Estimates, from a fitted model

# ML-estimated band gap [eV]
Li₂Ga₀.₅In₁.₅GeSe₆: 2.39
Ag₂Al₂Se₃Te: 2.42
MgMo₂(AsO₅)₂: 2.90
Rb₄ZnI₆: 4.61
In0.46Ga0.54As0.556Sb0.444: 0.46
BiCu0.4Ni0.6OSe: 0.64
La₄Ge₃S₅.₇Cr₀.₃O₆: 2.76
InTa₂NO₅: 2.76
La₀.₂Y₀.₈N: 1.55
Mn₄Tl₇Te₈: 0.89
Tl₃Te₂.₇AsS₀.₃: 0.80
Sr₂ZrAg₂S₅: 1.77
CdMgSi₂Sb₄: 1.19
Y2Ge2Se7: 1.64
Li₂NiGeO₄: 4.25
Zn0.76Hg0.24Se: 1.49
Cs2AlSe2Br13: 2.40
P₂Te₀.₃Se₂.₇: 2.10
Tl₆Se₀.₄S₀.₆I₄: 1.84
Cu₃Cd₂Fe₃O₈: 1.46
Cs₂NaLuCl₄.₅Br₁.₅: 6.81
FeGa₂.₆₄Al₀.₃₆: 0.40
K₂CuBr₄: 1.70
Nd₁.₉₆Sm₀.₀₄HgO₄: 3.27